Learned estimates of DFT results for known or invented materials (not first-principles results)

ML-DFT (r2SCAN) run on MgNb2O6 [P2_1/c] finished: isotopically pure average lattice thermal conductivity at 300 K (r2SCAN, BTE) = 4.9 W m-1 K-1
ML-r2SCAN with hybrid band edges run on amorphous La0.6Ga0.4O1.5 on 4H-SiC (remark: a learned potential made the glass; this method failed a lab check) finished: electron injection barrier = 0.11 eV
ML-hybrid DFT (HSE06) run on LiMgZn3SbSe3 [P-1] finished: predicted energy gap = 1.56 eV
ML-r2SCAN+rVV10 run on Ni(100)/MoTe2 monolayer finished: W_ad (unrelaxed) = 1.54 J m-2
ML-hybrid DFT (HSE06) run on rocksaline MgWN2 (0001), from the bulk band edges finished: VBM depth below vacuum = 2.95 eV
ML-r2SCAN+rVV10 run on orthorhombic ScAlN2(010) [wurtzite (10-10)] covered by orthorhombic AlInN2(100) [wurtzite (11-20)] (remark: this method failed a lab check) finished: separation work = 2.87 J m-2
ML-DFT (r2SCAN) run on Mn [Fm-3m], dilute Cu solute finished: dissolution energy from the elemental solute = 0.03 eV
ML-DFT (r2SCAN) run on Li3InF6 [P2_1/c] finished: electron effective mass = 0.77 m_e
ML-PBEsol + spin-orbit coupling run on Hf6Al2N [Fm-3m] finished: intrinsic resistivity at 300 K = 221 uOhm cm
ML-r2SCAN+rVV10 with HSE06 band edges run on CoAl(110) on AlN(11−20) (wurtzite structure) finished: n-type SBH = 2.97 eV
ML-hybrid DFT (HSE06) run on Sr3WO5Cl2 [P1] finished: formation energy per atom = -2.78 eV/atom
an ML model of a dielectric-dependent hybrid + spin-orbit coupling run on NaTaO3/K0.5Ag0.5TaO3 on GdScO3(001) (remark: this method failed a lab check) finished: conduction-band offset (K0.5Ag0.5TaO3 minus NaTaO3) = -0.26 eV